ML-r2SCAN predicts that Ir6C3OCl2 (C2/m, no. 12) has an imaginary part of the dielectric constant due to interband transitions at 1.25 eV of 14.5.
ML-r2SCAN gives Rb2Nb4GeRu2O14 (Pm, no. 6) a volume of 14.3 A^3/atom.